Estimates for ideal, clean interfaces

Formula; Method; Remark; Work per unit area to separate the interface into two free surfaces [J m⁻²]
P4/nmm CuMnAs(001) on Fdd2 Sr3As4(110); estimated r2SCAN+rVV10; this method failed a lab check: work of separation; 1.63
P-3m1 Ge2As2Te5(0001) on Pnma Cd2GeAs4(100); estimated r2SCAN+rVV10; -; 0.49
Fm-3m Ir(111) on R-3m MgAl2Se4(0001); estimated r2SCAN+rVV10; this method failed a lab check: work of separation; 0.95
Pm-3m NdCd(111) on I4/mmm MoSi2(001); estimated r2SCAN+rVV10; -; 2.7
cubic BeS(111)B deposited on hexagonal MoSe2(0001); estimated r2SCAN+rVV10; -; 0.46
Pm-3m Cu3Au(100) on P6/mmm LaGa2(0001); estimated r2SCAN+rVV10; -; 2.85
tetragonal CuMnAs(100) deposited on cubic C(111); estimated r2SCAN+rVV10; this method failed a lab check: work of separation; 3.69
hexagonal Ti5Si3(0001) deposited on cubic Nb3Ge(111); estimated r2SCAN+rVV10; -; 4.46
monoclinic Ta2Se3(10-1) deposited on cubic ZrC(100); estimated r2SCAN+rVV10; -; 0.96
hexagonal Mg(10-11) deposited on orthorhombic BaGeO3(001); estimated r2SCAN+rVV10; this method failed a lab check: work of separation; 0.81
orthorhombic Ag3Sn(001) deposited on orthorhombic RbO(011); estimated r2SCAN+rVV10; this method failed a lab check: work of separation; 0.48
hexagonal Sc5Ge3(0001) deposited on tetragonal PdHg(101); estimated r2SCAN+rVV10; -; 2.64
tetragonal Ti5Si4(001) deposited on tetragonal CaO2(001); estimated r2SCAN+rVV10; this method failed a lab check: work of separation; 6.69
tetragonal ZrH2(112) deposited on hexagonal La(0001); estimated r2SCAN+rVV10; -; 2.17
bcc Nb(110) deposited on hexagonal TaS2(0001); estimated r2SCAN+rVV10; -; 2.9
hexagonal NdGa2(0001) deposited on trigonal La2O2S(0001); estimated r2SCAN+rVV10; this method failed a lab check: work of separation; 1.78